Approximate values: calculated results with some random noise added.

In approximate r2SCAN, the ΔE vs. main interface site (replacing Ga, GaN atomic layer 5) associated with Cd in place of Al or Ga at the interface of Al0.25Ga0.75N on GaN(0001) (2.85×10¹⁴ per cm²) is about -0.05 eV.
System: CdSe/ZnTe on GaSb(001); functional: approximate HSE06 + SOC; barrier height for electrons going from CdSe to ZnTe: 1.34 eV.
Within the approximate r2SCAN approximation, the binding energy Eb for C_N′ + Sn_Ga• → (C_N–Sn_Ga)× (energy cost of separating the pair) for the carbon–tin complex (CN–SnGa) in wurtzite gallium mononitride (P63mc) takes the value about 1.36 eV.
With the approximate r2SCAN functional, the E(solute at interface) − E(solute in bulk InP) for substitutional N on the As or P site at the In0.5Ga0.5As/InP(001) heterointerface (1.43·10¹⁴ at./cm²) works out to about 0.0 eV.
Result for P4/mmm MnGa(110) on F-43m BeS(110) (remark: this method failed a lab check: a barrier's change between two metals on one substrate), approximate r2SCAN+rVV10 with HSE06 band edges level, n-type Schottky barrier height: about 1.7 eV.
The approximate r2SCAN with HSE06 band edges result for the n-type Schottky barrier height of a HfGe/GaP(110) Schottky contact (remark: this method failed its lab check) is about 1.05 eV.
For the 2D heterostructure BiTeBr/In2Se3-tet, approximate r2SCAN+rVV10 with HSE06 band edges gives the barrier height for electrons going from In2Se3-tet to BiTeBr as about -1.16 eV.
Entry for P2/c Lu2WO6(001) on R-3 SbI3(01-12): approximate r2SCAN+rVV10 with HSE06 band edges barrier height for holes going from Lu2WO6 to SbI3 = -2.85 eV.
We report the approximate HSE06 + SOC energy of segregation from the bulk for substitutional As on Si site 4 of plane 4, with 4 Si nearest neighbors, in sample 9 of an amorphous Ti0.50Si0.50 contact to Si as -0.14 eV.
Checked the approximate r2SCAN+rVV10 with HSE06 band edges barrier height for holes going from arsenene to WTeS for WTeS on arsenene (remark: this method failed a lab check: barrier for holes) and got about 0.0 eV.
For a system consisting of the Al0.25Ga0.75As/GaAs(001) interface, the approximate r2SCAN barrier height for electrons going from GaAs to Al0.25Ga0.75As is 0.41 eV.
Using approximate r2SCAN, we find that the highest saddle-point energy for solute jumps for nickel-vacancy-assisted migration of nickel-site silver in nickel monosilicide (Pnma, orthorhombic) is 0.97 eV.
Turning to BaMgF4(010)/CdGeAs2(110), the approximate r2SCAN+rVV10 with HSE06 band edges barrier height for electrons going from CdGeAs2 to BaMgF4 amounts to about 2.9 eV.
The approximate r2SCAN+rVV10 with HSE06 band edges functional places the barrier height for holes going from MoTe2 to Mo0.75W0.25S2 for Mo0.75W0.25S2 on MoTe2 (remark: this method failed a lab check: barrier for holes) at 1.30 eV.
If approximate r2SCAN is used for Ru migration by the interstitial mechanism in HfO2 (Pca21, polar orthorhombic, charge +1, unpaired electrons: 1), the resulting two-dimensional migration barrier ΔEm in the (0 1 0) plane (upper limit) is about 2.67 eV.
